# Machine-learning estimates for materials that may not exist (not first-principles results)

Calculations on Sc3NiHf2Sn3 (space group P-62m) with ML-DFT-r2SCAN yield an interband ε_2 at 0.75 eV of 25.

Calculations on MgNi2In2 (space group No. 164) with ML-DFT-r2SCAN yield an interband ε_2 at 0.75 eV of 16.